Predictions of a model fitted to DFT:

formula	space group	theory	ħω_p [eV]
Zn₉Ni₂Mn	P4/mmm	ML-r2SCAN	5.5
Mg5MnPd20Au8	C2/m	ML-r2SCAN	3.9